Machine-learning estimates, not calculations

{"formula": "monoclinic HfO2", "sg": "P21/c", "case": "complex of a rhenium-on-hafnium substitution and the nitrogen interstitial", "xc": "ML-estimated HSE06", "pair binding energy for Fermi level in the middle of the gap (energy released on pairing) [eV]": 0.94}
{"formula": "w-AlN", "case": "complex of an arsenic-on-nitrogen substitution and an iron-on-aluminum substitution", "xc": "estimated HSE06", "pair binding energy for As_N• + Fe_Al× → (As_N–Fe_Al)• (energy released on pairing) [eV]": 1.16}